These calculated values have been blurred a little, so none is exact.

System: Se in the Au matrix (T = 850 K); functional: approximate r2SCAN; grain boundary segregation energy for the lowest-energy site: about -0.5 eV.
System: a vacancy of O next to a vacancy of O in cubic Y2O3 (Ia-3); functional: approximate r2SCAN; transition level (+4/+3) above E_v: 2.0 eV.
If you need the impurity segregation energy (interface minus bulk Al0.25Ga0.75N) for interfacial Si occupying Al or Ga lattice sites in the Al0.25Ga0.75N/GaN(0001) heterostructure (2D concentration of 0.95×10¹⁴ atoms per cm²), approximate r2SCAN gives -0.05 eV.
Going by approximate r2SCAN with HSE06 band edges, the φ_Bn for the NiGa–α-Ga2O3 (0001) interface (remark: this method failed its lab check) should be about 0.91 eV.
When P21/c LaTaO4(100) on P-43m Cu3TaS4(110) is treated with approximate r2SCAN+rVV10 with HSE06 band edges, the E_c(LaTaO4) - E_c(Cu3TaS4) is about 0.73 eV.
Checked the approximate r2SCAN (VASP, relaxed) dopant segregation energy referenced to the bulk for P for Ge in the film (site 2, with 4 Ti, 1 Ge and 1 Si as neighbours) at a contact of amorphous Ti0.62(Si,Ge)0.38 on Si0.5Ge0.5, sample 2 and got about -1.20 eV.
If approximate r2SCAN is used for a Σ = 7 (0001) twist boundary in ruthenium with S replacing the Ru atom at the roomy site, the resulting average segregation energy per defect is -1.29 eV.
If approximate r2SCAN is used for V_Y–H_i in cubic Y2O3 (remark: the host may rearrange around v_Y–H_i(+2); the host may rearrange around v_Y–H_i(+1)), the resulting double donor level (+2/+1) above E_v is -0.08 eV.
Question: For the Ba3P14 (010)/Ca3AsN (100) interface, what is the E_v(Ba3P14) - E_v(Ca3AsN) in approximate r2SCAN+rVV10 with HSE06 band edges? Answer: about -0.54 eV.
The approximate HSE06 result for the [0 1 0] migration barrier of H migration by the interstitial mechanism in InGaAs2 (P-4m2, ordered zinc-blende, charge +1) is 0.98 eV.
If approximate HSE06+SOC is used for the Si1−xGex (x = 0.9375)/Si1−xSnx (x = 0.125) heterojunction, pseudomorphic on Si0.0625Ge0.9375(001), the resulting E_c(Si0.875Sn0.125) - E_c(Si0.0625Ge0.9375) is -0.39 eV.
